Surrogate-model predictions

The -2 state of the S interstitial in SiC (F-43m) (3C) was studied in ML-estimated r2SCAN, where its energy barrier for diffusion (excluding formation) equals 1.81 eV.
B_i [+3] in Y2O3 (Ia-3) (bixbyite) was studied in surrogate HSE06, where its migration barrier equals 2.07 eV.
Within ML-predicted r2SCAN, In migration by the interstitial mechanism in HfO2 (P21/c) (monoclinic, charge +1) is found to have a diffusion barrier of 2.25 eV.
The As_O–V_O complex, q = +1 in MgO (Fm-3m) (rock-salt) was studied in estimated HSE06, where its kinetic barrier to long-range diffusion equals 3.17 eV.